Estimates for ideal, clean interfaces

When D03-ordered Fe₃Al(110) grown on rhombohedral BaTiF₆(011̄2) is calculated with ML-predicted r²SCAN+rVV10 (remark: this method failed a lab check: work of separation), the work of separation W_sep is 0.71 J m⁻².

We ran ML-predicted r²SCAN+rVV10 on NiAl(110) on Mo2C(110) (ζ-Fe2N structure) (remark: this method has passed no lab check, and failed one on pairs that react) and found that its work of separation W_sep is 3.4 J m⁻².

We ran ML-predicted r²SCAN+rVV10 on A15 Nb₃Te(111) grown on tetragonal W₂B(101) and found that its work of separation W_sep is 4.95 J m⁻².

When monoclinic Cu₆Sn₅(100) grown on ζ-Fe2N-type V₂C(110) is calculated with ML-predicted r²SCAN+rVV10, the work of separation W_sep is 3.98 J m⁻².

When CsCl-type YAg(111) grown on NaCl-type NaI(110) is calculated with ML-predicted r²SCAN+rVV10 (remark: this method failed a lab check: work of separation), the work of separation W_sep is 0.65 J m⁻².

We ran ML-predicted r²SCAN+rVV10 on B1 HoN(100) grown on tetragonal Rb₂CaH₄(001) and found that its work of separation W_sep is 0.39 J m⁻².

We ran ML-predicted r²SCAN+rVV10 on TaN(112̄0) (P6̄m2) grown on hexagonal Nb₅N₆(101̄2) and found that its work of separation W_sep is 2.76 J m⁻².

When rhombohedral B₁₃C₂(0001) grown on hexagonal MoTe₂(0001) is calculated with ML-predicted r²SCAN+rVV10 (remark: this method failed a lab check: work of separation), the work of separation W_sep is 1.06 J m⁻².